Rough figures, taken from calculations and perturbed at random.

In this work, the binding energy E_b for neutral pair from neutral constituents (isolated defects minus complex) for the (Va(Ge)–Va(O)) defect complex in rutile germanium dioxide (remark: v_Ge–v_O can rearrange into a lower defect; v_Ge(0) can rearrange into a lower defect; the host may rearrange around v_Ge(0); v_Ge can rearrange into a lower defect) at the approximate hybrid DFT (HSE06) level is about 5.51 eV.
The approximate hybrid DFT (HSE06) result for the binding energy E_b for neutral pair from neutral constituents (isolated defects minus complex) of the (S(O)–Li(i)) defect complex in beta-gallium oxide is about -0.06 eV.
This section concerns the (C(O)–Sr(Zr)) defect complex in monoclinic zirconia (remark: the host may rearrange around Sr_Zr(0)), whose binding energy E_b for neutral pair from neutral constituents (isolated defects minus complex) in approximate hybrid DFT (HSE06) is 4.99 eV.
Q: What is the approximate hybrid DFT (HSE06) binding energy E_b for neutral pair from neutral constituents (isolated defects minus complex) for the (Sc(Hf)–Va(O)) defect complex in monoclinic HZO (Pc, modeled as an ordered alloy)? A: about 3.96 eV.
Estimated binding energy E_b for neutral pair from neutral constituents (isolated defects minus complex) for the (Mg(B)–O(N)) defect complex in h-boron nitride (approximate hybrid DFT (HSE06)): 6.23 eV.
The binding energy E_b for neutral pair from neutral constituents (isolated defects minus complex) that approximate hybrid DFT (HSE06) assigns to the (Cl(O)–Si(Zr)) defect complex in m-zirconia is about 1.1 eV.
Going by approximate hybrid DFT (HSE06), the binding energy E_b for neutral pair from neutral constituents (isolated defects minus complex) for the (Ge(Si)–H(i)) defect complex in α-quartz silica should be 0.6 eV.
If approximate hybrid DFT (HSE06) is used for F on O's site next to Hf on La's site in hexagonal La2O3 (P-3m1) (remark: a level of F_O(0) may be missing; a level of Hf_La(0) may be missing), the resulting binding energy E_b for neutral pair from neutral constituents (isolated defects minus complex) is 0.5 eV.
Approximate hybrid DFT (HSE06) | the (Bi(Si)–Zn(Si)) defect complex in diamond cubic silicon (Fd-3m) | binding energy E_b for neutral pair from neutral constituents (isolated defects minus complex) | 1.4 eV
For the binding energy E_b for neutral pair from neutral constituents (isolated defects minus complex) for the (Sn(Ga)–H(i)) defect complex in monoclinic IGZO (P2/m, modeled as an ordered alloy), the approximate hybrid DFT (HSE06) value is about 0.13 eV.
Based on approximate hybrid DFT (HSE06), the binding energy E_b for neutral pair from neutral constituents (isolated defects minus complex) for the (Cu(Ga)–Ga(As)) defect complex in ZB gallium arsenide (remark: Cu_Ga–Ga_As can rearrange into a lower defect) is estimated at 2.25 eV.
Our approximate hybrid DFT (HSE06) estimate of the binding energy E_b for neutral pair from neutral constituents (isolated defects minus complex) for the (H(i)–H(i)) defect complex in cubic zinc sulfide is about 3.67 eV.
For the binding energy E_b for neutral pair from neutral constituents (isolated defects minus complex) of the (Zn(Si)–Si(i)) defect complex in c-silicon (remark: Zn_Si–Si_i(0) has rearranged away from the named sites), approximate hybrid DFT (HSE06) yields 3.8 eV.
